radium rhodium molybdenum oxide (Ra3Rh2MoO9) [#194] | ML-r2SCAN | ab-plane hole mass: 3.9 m₀
Y4GeP2S [P2/m] | ML-r²SCAN+rVV10 | Debye temperature TD: 403 K
intermetallic TbGaAl [#187] | ML-r2SCAN | maximum ρλ over the transport axes: 18.9 ×10⁻¹⁶ Ω m²
uranium cobalt germanide (UCo6Ge6) [#191] | ML-r2SCAN | degree of spin polarization of the current: -13 %
PuSiO4 [#14] | ML-HSE06 | sub-bandgap reflectance: 0.105
PO2 [#130] | ML-r²SCAN+U shifted to the HSE06 gap | real refractive index (589 nm): 1.71
Sr2MgUO6 [Fm-3m] | ML-r²SCAN + spin-orbit coupling | coefficient α of the SOC-induced valence-band spin splitting: 0.0000 eV Å
Na2PaBr2Cl4 [I4/mmm] | ML-r²SCAN+rVV10 shifted to the HSE06 gap | nc(589 nm): 1.69
Ba2Ca3Fe5Si3O16 [#87] | ML-r²SCAN+U | vibrational free energy at 600 K: -49 meV/atom
lanthanum gold selenide (LaAu2Se2) [#62] | ML-r²SCAN+rVV10 | density of states at the Fermi level: 0.188 per eV per atom
SrGd2SiO3N2 [#19] | ML-r2SCAN | vibrational free energy at 200 K: 53.5 meV/atom
Co4AuSb12 [Im-3] | ML-r2SCAN | max. atomic-sphere spin moment ms: 0.54 μ_B
NaIn4NiAg2F18 [#123] | ML-r2SCAN | magnetic moment: 0.042 Bohr magnetons per atom
strontium yttrium tantalum oxide (SrY2Ta2O9) [#41] | ML-r2SCAN | ΔE to next CB: 0.11 eV
Sr3ScAs3 [Pnma], at 300 K | ML-r²SCAN+rVV10 | four-phonon share of heat-carrying phonon scattering in per cent: 7.5
intermetallic CaMg2Ti4 [#139] | ML-r2SCAN | reflectance at 633 nm: 60.2 %
barium sodium gold oxide (Ba2NaAuO4) [#12] | ML-r2SCAN | vibrational free energy at 200 K: 25.9 meV/atom
InPtCu2 [I-4m2] | ML-r2SCAN | electrical resistivity times electron mean free path (ρ·λ) for transport along the best axis: 8.2 ×10⁻¹⁶ Ω m²
Sr3MgPdO6 [R-3c] | ML-r2SCAN | mass per unit volume: 5.51 g/cm^3
lanthanum magnesium antimonide (La3MgSb5) [#193] | ML-r2SCAN | cV(298 K): 0.208 J/g·K
Sm14Ga12Co4Ru2Rh21 [#166] | ML-r2SCAN | Debye temperature TD: 289 K
intermetallic SrMg5Ga2 [#71] | ML-r2SCAN | absorptive part of the interband relative permittivity at 1.25 eV: 23.8
Al3V2Cu3Rh5O20 [#91] | ML-r2SCAN | second-order elastic constant C11: 332 GPa
amorphous Te67Al33 oxide | ML-r²SCAN with HSE06's shift (remark: a learned potential made the glass; this method failed a lab check) | optical constant n at 633 nm: 1.998